Values estimated by a neural network for possibly hypothetical materials (not first-principles results).

triclinic RbBaNdPuO7 (P-1, triclinic); ML-r2SCAN shifted to the HSE06 gap; birefringence at long wavelengths: 0.055
trigonal CaPtIrO6 (P-31c, trigonal); ML-r2SCAN shifted to the HSE06 gap; birefringence at long wavelengths: 0.63